formula & space group & system & method & remark & result \\
\hline
Hf$_{3}$Co$_{2}$AgInSb$_{2}$ & P3m1 & - & ML-r²SCAN & - & energy of formation -0.45 eV/atom \\
Lu2O2Te & P4/nmm & - & ML-r2SCAN+D4 & without LO-TO splitting & top optical phonon 566 cm-1 \\
Nb(100) with a hexagonal YSi$_{2}$(10$\bar{1}$1) overlayer & - & - & ML-r2SCAN+rVV10 & this method failed a lab check & work of separation 3.46 J/m² \\
Cr(110) on CeO2(111) (fluorite structure) & - & - & ML-r2SCAN+rVV10 with HSE06 band edges & - & electron barrier 0.61 eV \\
TiAl(110) deposited on SrV$_{2}$O$_{6}$(001) & - & - & ML-r2SCAN+rVV10 with HSE06 band edges & this method failed a lab check & electron barrier 0.54 eV \\
MgS$_{0.125}$Se$_{0.625}$Te$_{0.25}$/In$_{0.125}$Al$_{0.75}$Ga$_{0.125}$As heterojunction grown on GaP(001) & - & - & ML-HSE06 + spin-orbit coupling & this method failed a lab check & electron barrier from the first layer into the second 0.05 eV \\
MnPd2Au & P4/mmm & - & ML-r²SCAN & - & energy of formation -0.40 eV/atom \\
Rb (elemental rubidium) & Im$\bar{3}$m & dilute Pd solute & ML-r²SCAN & - & heat of solution from its element 0.56 eV \\
amorphous Si42Mg31Y14Cu13 oxide & - & - & ML-r2SCAN with HSE06's shift & a learned potential made the glass; this method failed a lab check & predicted Tauc gap 4.82 eV \\
In$_{0.1875}$Al$_{0.8125}$As$_{0.4375}$P$_{0.5625}$/Al$_{0.5}$Ga$_{0.5}$As$_{0.375}$P$_{0.625}$ heterojunction grown on GaP(001) & - & - & ML-HSE06 + spin-orbit coupling & this method failed a lab check & electron barrier from the first layer into the second 0.23 eV \\
interface between RuSr and a-HfO$_{2}$ & - & - & ML-r²SCAN & a learned potential made the glass & unrelaxed work of separation 2.33 J/m² \\
Sc$_{3}$RuC$_{4}$ on AlAs(001) & - & - & ML-r2SCAN with HSE06 band edges & this method failed a lab check & electron barrier 0.53 eV \\